Predictions of a model fitted to DFT (not simulated directly).

When Co$_{10}$Cr$_{2}$Sc$_{2}$LaP$_{6}$ in Amm2, No. 38 is calculated with ML-r²SCAN, the estimated band gap is 0.00 eV.

When Ge5Bi6Se15S in P3m1 is calculated with ML-r2SCAN+rVV10, the estimated band gap is 0.35 eV.